Estimated by a model fitted to DFT

monoclinic ZrO2, Ni substituting for Zr and substitutional La on the Zr site on neighbouring sites | ML-estimated HSE06 (remark: shallow levels aren't counted) | 0/-1 charge-state transition energy above the VBM: 1.23 eV
C-type Sc2O3, P on O's site next to interstitial Cu | ML-HSE06 (remark: shallow levels aren't counted) | +7/+6 charge-state transition energy above the VBM: 0.99 eV
α-quartz SiO2, empty Si lattice site with interstitial Cr as its nearest neighbour | ML-HSE06 (remark: shallow levels aren't counted) | +1/0 ionization level above the VBM: 2.83 eV
monoclinic HfO2, extra Cr atom between lattice sites immediately neighbouring the Cu_i defect | ML-estimated HSE06 (remark: shallow levels aren't counted) | transition level above valence band (+3/+2): 2.64 eV
rutile SnO2, In occupying one Sn site adjacent to a single Mo atom replacing Sn | estimated HSE06 (remark: shallow levels aren't counted) | +1/0 level relative to the VBM: 2.51 eV
silicon, vacancy on the Si site next to interstitial Fe | surrogate HSE06 | energy gain upon v_Si(-2) + Fe_i(0) → v_Si–Fe_i(-2): 1.92 eV
wurtzite BeO, C occupying one O site immediately neighbouring a single B atom replacing Be | ML-predicted HSE06 | pair binding energy (B_Be(+1) + C_O(+4) → B_Be–C_O(+5)): -1.31 eV
zinc-blende BAs, Mg_B-V_As complex | surrogate HSE06 | binding energy (Fermi level at the valence band's top): 2.26 eV
rock-salt MgO, nearest-neighbor pair of a V_Mg vacancy and substitutional Sr on the Mg sublattice | ML-estimated HSE06 (remark: shallow levels aren't counted) | -1/-2 thermodynamic level (from VBM): 1.41 eV
bixbyite In2O3, La at a site normally held by In and Ga occupying one In site side by side | surrogate HSE06 | binding energy (positive if they attract) (Ga_In(0) + La_In(0) → Ga_In–La_In(0)): 0.16 eV
zinc-blende CdTe, C_Cd-Sn_Cd pair | ML-predicted HSE06 (remark: shallow levels aren't counted) | depth of the +2/0 level below the CBM: 0.59 eV
InGaZnO4 (P2/m), Ga on O's site next to interstitial vanadium (V, which isn't a vacancy), an ordered alloy | estimated HSE06 | binding energy Eb (Ga_O (q = +3) + vanadium_i (q = +3) → (Ga_O-vanadium_i) (q = +6), energy cost of separating the pair): -1.9 eV
4H-SiC, Cl_C-V_C pair, q = +1 | ML-r2SCAN | kinetic barrier to long-range diffusion: 3.73 eV
hafnon (HfSiO4), indium substituting for hafnium beside substitutional carbon on the oxygen sublattice | surrogate HSE06 | binding energy of the pair in charge state +5: 2.48 eV
rhombohedral LaAlO3, interstitial N with Ta on the Al sublattice as its nearest neighbour | estimated HSE06 (remark: shallow levels aren't counted) | transition level above valence band (+2/+1): 2.02 eV
C (Fd-3m), nearest-neighbour configuration of the Se-on-C substitution and one P atom in place of a host C atom | ML-predicted HSE06 | binding energy (positive if they attract) (Fermi level at the valence band's top): -3.41 eV
θ-Al2O3, +2 state of Cu_i | ML-r2SCAN | energy barrier for diffusion (excluding formation): 0.28 eV
wurtzite GaN (P63mc), W occupying one Ga site in the first coordination shell of the Cu-on-Ga substitution | ML-predicted HSE06 | binding energy of the pair in charge state +2: 1.55 eV
2H-WSe2, O_Se-Ti_W complex | surrogate HSE06 (remark: shallow levels aren't counted) | ε(-1/-2) referenced to the valence band edge: 0.73 eV
cubic ZnTe, nearest-neighbor pair of interstitial N and interstitial Cr | ML-HSE06 | binding energy of the pair in charge state -1: 0.46 eV
β-Ga2O3, C at a site normally held by Ga in the first coordination shell of K on the Ga sublattice | estimated HSE06 (remark: shallow levels aren't counted) | +3/+2 level relative to the VBM: 0.13 eV
zircon, ZrSiO4, B on Si's site next to Zn on Zr's site | ML-HSE06 (remark: shallow levels aren't counted) | -1/-2 thermodynamic level below the CBM: 4.58 eV
tetragonal GeO2, vacancy of Ge next to interstitial Cu | ML-estimated HSE06 | equilibrium binding energy at mid-gap: 5.39 eV
AlAs (F-43m), B_i in charge state +3, zinc-blende | surrogate r2SCAN | migration barrier: 0.89 eV
GaAs (F-43m), migration of interstitial Sc, zinc-blende, charge +1 | ML-HSE06 | energy barrier for diffusion (excluding formation): 1.43 eV
β-Si3N4, one Zn atom in place of a host Si atom and one Mg atom in place of a host Si atom on neighbouring sites | ML-HSE06 | fixed-charge binding energy for Mg_Si(-2) + Zn_Si(-1) → Mg_Si–Zn_Si(-3): -0.68 eV
CoSi2 (Fm-3m), Ta_Si–V_Si complex, fluorite-type | ML-estimated r2SCAN | migration barrier: 2.09 eV
h-BN (P63/mmc), nearest-neighbor pair of a Be_i interstitial and Re replacing a B atom | ML-predicted HSE06 | binding energy (positive if they attract) (between neutral defects): 2.75 eV
zincite (ZnO), nearest-neighbour configuration of a single Re atom replacing Zn and Cu at a site normally held by Zn | estimated HSE06 (remark: shallow levels aren't counted) | (+1/0) level measured from the valence band maximum: 2.33 eV